Machine-learning estimates for known or invented materials.

ML-RPBE gives OsTc3N2(0001) (P6_3/mmc) an adsorption energy of CO by RPBE of -1.21 eV.
ML-r²SCAN+U gives Gd2CdMnO6 (C2/m) a hole mass of 2.18 m_e.
ML-r2SCAN predicts that Li9Pr3Y12Cu5Bi7 (P4mm) has a formation energy of -0.56 eV/atom.
an ML model of a dielectric-dependent hybrid + spin-orbit coupling gives β-Al0.5Ga1.5O3/β-Al0.5In0.25Ga1.25O3 on β-Al0.75Ga1.25O3(−201) (remark: this method failed a lab check) an electron barrier from the first layer into the second of -0.12 eV.
ML-r²SCAN+D3 gives amorphous As7Al5S88 (remark: a learned potential made the glass) an estimated gap without tail states of 2.24 eV.
ML-r2SCAN predicts that U3GeSn(2 2 1) (Cmmm) has a work function of 3.50 eV.
ML-HSE06 gives Ti2O(PO4)2 (C2/m) an estimated band gap of 4.51 eV.
ML-r2SCAN predicts that SmScAl2Ag4 (I4/mmm) has a formation energy of -0.32 eV/atom.
ML-r2SCAN gives FeTi3O8 (C2/c) a hole mass of 2.81 m_e.
ML-r2SCAN predicts that K11AgAl4F24(11-20) (R3) has a surface energy of 0.40 J/m2.
ML-r2SCAN predicts that K3BAs2(1 1 -1) (C2/c) has an ionization energy of 3.21 eV.
ML-r2SCAN gives La2Y8In9Ga2Cu6 (C2) a shear modulus of 42.6 GPa.
ML-r2SCAN predicts that the (013) surface of NbRhSi (Pnma) has a surface energy of 2.63 J/m2.
ML-r2SCAN predicts that the Cu_Sc–Sc_Cu double antisite in Sc3Cu4Ga4 (Immm) (charge: 0) has an energy to exchange two nearby atoms of 1.83 eV.
ML-r²SCAN+rVV10 with HSE06 band edges gives tetragonal SrHCl(001) covered by tetragonal ZnF2(100) a valence offset (film less substrate) of -3.21 eV.
ML-r²SCAN with HSE06 band edges predicts that the CaPb3–SiGe(110) interface (remark: this method failed a lab check) has an electron barrier of 0.79 eV.
ML-r²SCAN+rVV10 with HSE06 band edges predicts that the W(110)/V2O5(001) (shcherbinaite structure) interface has an electron barrier of 0.37 eV.
ML-r²SCAN+rVV10 gives a neutral germanium-site vacancy in Hg6GeS8 (P-42m) (Ge-rich) a formation energy of 2.92 eV.
ML-r²SCAN, without spin-orbit coupling, over all directions predicts that Hg3Ti2O7 (Cmc2_1) has a mean electron effective mass of 0.39 m_e.
ML-r2SCAN predicts that ErY2CoO6(1 1 1) (C2/m) (remark: 4f levels left out) has an ionization energy of 5.27 eV.
an ML model of a dielectric-dependent hybrid + spin-orbit coupling gives YScO3/LaAl0.5Sc0.5O3 on LaScO3(001) (remark: this method failed a lab check) an electron barrier from the first layer into the second of -0.18 eV.
ML-r2SCAN predicts that a-W41N24Pt35 (remark: a learned potential made the glass; the modulus is about 15% above a fully relaxed glass's) has a Young's modulus of 170 GPa.
ML-r²SCAN+rVV10 gives Li10Y2Zr3Pd5 (P4mm) an estimated band gap of 0.00 eV.
ML-r²SCAN+rVV10 predicts that AuBrF2 (Pnna) has a mean electron effective mass of 1.62 m_e.